Estimates for ideal, clean interfaces

ML-estimated r2SCAN+rVV10 run on Fm-3m Pb(100) on Im-3m Mo(100) finished: work of separation = 2.7 J/m²
ML-estimated r2SCAN+rVV10 run on IrO2(101) covered by Pb(111) (remark: this method has passed no lab check, and failed one on pairs that react) finished: work of separation = 1.62 J/m²
ML-estimated r2SCAN+rVV10 run on cubic LuS(100) on a tetragonal Sr2ZnN2(001) substrate (remark: this method failed a lab check: work of separation) finished: work of separation = 2.19 J/m²
ML-estimated r2SCAN+rVV10 run on monoclinic MoO2(010) on an inverse perovskite Ti3AlN(100) substrate finished: work of separation = 2.78 J/m²
ML-estimated r2SCAN+rVV10 run on C2/m Pt3Si(10-1) on Cmcm Nb2B3(010) finished: work of separation = 4.46 J/m²
ML-estimated r2SCAN+rVV10 run on P6222 NbSi2(10-11) on P63/mmc Ti2AlC(0001) finished: work of separation = 4.3 J/m²
ML-estimated r2SCAN+rVV10 run on ferroelectric orthorhombic HfO2(100) on a scheelite-type CaWO4(001) substrate finished: work of separation = 2.46 J/m²
ML-estimated r2SCAN+rVV10 run on cubic Sc3InN(110) on an orthorhombic KAuO2(010) substrate (remark: this method failed a lab check: work of separation) finished: work of separation = 2.69 J/m²
ML-estimated r2SCAN+rVV10 run on cubic Si(100) on a tetragonal Tb2O2Te(102) substrate finished: work of separation = 1.55 J/m²
ML-estimated r2SCAN+rVV10 run on P6/mmm LaCu2(0001) on P42/mnm TaO2(101) finished: work of separation = 1.76 J/m²
ML-estimated r2SCAN+rVV10 run on P42/mnm SnO2(110) on F-43m YPtSb(110) finished: work of separation = 2.01 J/m²
ML-estimated r2SCAN+rVV10 run on Nb-terminated Nb2AlC(0001) covered by Pt3Sn(111) (remark: this method has passed no lab check, and failed one on pairs that react) finished: work of separation = 4.86 J/m²
ML-estimated r2SCAN+rVV10 run on Fm-3m NdS(100) on R-3m RbHoSe2(11-20) (remark: this method failed a lab check: work of separation) finished: work of separation = 0.76 J/m²
ML-estimated r2SCAN+rVV10 run on orthorhombic Ni2Si(001) on an orthorhombic ThS2(011) substrate (remark: this method failed a lab check: work of separation) finished: work of separation = 1.73 J/m²
ML-estimated r2SCAN+rVV10 run on CsCl-type TbMg(111) on an antifluorite Rh2P(111) substrate finished: work of separation = 3.18 J/m²
ML-estimated r2SCAN+rVV10 run on Fm-3m NaBr(110) on P42/mnm MnF2(100) finished: work of separation = 0.38 J/m²